compound, symmetry, system, theory, remark, result
Pd₈Ge, #81, -, ML-r²SCAN, -, compression modulus 178 GPa
La₃Rh₇Pd₂, #166, "paired Rh-on-Pd and Pd-on-Rh antisites, charge: 0", ML-r²SCAN, -, energy cost of swapping two nearby atoms 0.1 eV
La₃NS₃(001), #62, from the bulk band edges, ML-r²SCAN, -, valence band maximum below the vacuum level 5.5 eV
Ba2CrBO5, P41212, -, ML-r²SCAN+U, -, estimated energy gap 2.8 eV
Au (111)/Mg-terminated KMgF₃ (001) interface, -, -, ML-r²SCAN+rVV10, this method failed a lab check, work of separation 0.5 J m⁻²
Cd (0001)/MgGa₂O₄ (001) interface, -, -, ML-r²SCAN+rVV10, this method failed a lab check, work of separation 0.5 J m⁻²
ZnO (0001)/Hf₃Ge₂ interface, -, -, ML-r²SCAN, -, γ_int -3.3 J m⁻²
Ni₆SnS₂, #107, -, ML-r²SCAN, -, estimated energy gap 0.0 eV